Within ML-r²SCAN, Sr2PdAu3Al4 in P-4m2 is found to have a solar absorptance of an opaque sample of 29.2 %.
Within ML-r²SCAN, Ti$_2$RhPt in P4/mmm is found to have a solar absorptance of an opaque sample of 39.8 %.
RuZn$_5$ in P$\bar{6}$2m was studied in ML-r²SCAN, where its solar absorptance of an opaque sample equals 41.4 %.
Within ML-r²SCAN, PtRh4Ag2Ge in Pmm2 is found to have a solar absorptance of an opaque sample of 31.3 %.
Within ML-r²SCAN, CaCoAuSi$_2$ in I$\bar{4}$m2 is found to have a solar absorptance of an opaque sample of 47.0 %.
Within ML-r²SCAN, Sc$_{14}$ZrZn in P$\bar{1}$ is found to have a solar absorptance of an opaque sample of 42.3 %.
Within ML-r²SCAN, Al$_4$Ru$_3$Rh in Cmmm is found to have a solar absorptance of an opaque sample of 39.5 %.
Within ML-r²SCAN, YInGa$_2$ in P4/mmm is found to have a solar absorptance of an opaque sample of 29.0 %.
Within ML-r²SCAN, YMg$_2$Bi in P4/mmm is found to have a solar absorptance of an opaque sample of 41.7 %.
Within ML-r²SCAN, Sc$_3$Mn$_2$Zn$_3$Rh$_7$Pb$_2$ in P2/m is found to have a solar absorptance of an opaque sample of 43.2 %.
Within ML-r²SCAN, Sc$_2$PtZn$_{16}$ in R$\bar{3}$m is found to have a solar absorptance of an opaque sample of 35.9 %.
Within ML-r²SCAN, Ga$_6$Ni$_5$GePt$_5$ in P2 is found to have a solar absorptance of an opaque sample of 41.3 %.